The following values are all machine-learning estimates of the named functional's results, rather than calculations or measurements. Some random noise has been added.

ML-estimated r2SCAN puts the relaxed separation work (lower of the values for leaving the impurity on the film or on the substrate) for an interface holding an amount of nitrogen equivalent to 1/4 ML between Cu (111) and corundum-type Al₂O₃ (0001) (remark: not checked against measurements) at 0.7 J/m2.
With ML-estimated r2SCAN+rVV10, the relaxed work of separation (cost per unit area of detaching the film, with the impurity on the more favourable face) for the Mg (0001)/Sc₂O₃ (110) interface with an amount of titanium equivalent to 1.20 ML (remark: this method failed a lab check: a work of adhesion's change between two substrates) is 2.29 J/m2.
For the relaxed work of adhesion for a film of Co (0001) on LaScO₃ (100) with an amount of boron equivalent to 0.46 ML at the interface (remark: not checked against measurements), the ML-estimated r2SCAN value is 1.3 J/m2.
At the ML-estimated r2SCAN level, the work of adhesion (energy per area to part the interface into relaxed surfaces, leaving the impurity where the energy is lower) for Bi (0001) in contact with rutile-type SiO₂ (110) across an interface containing 13.5 atoms/nm² of silicon (remark: not checked against measurements) is 0.4 J/m2.
For a system consisting of Ni (111) on Ti-terminated Ti₃AlC₂ (0001) with 0.64 ML of sulfur between them (remark: not checked against measurements), the ML-estimated r2SCAN relaxed work of separation (cost per unit area of detaching the film, with the impurity on the more favourable face) is 2.8 J/m2.
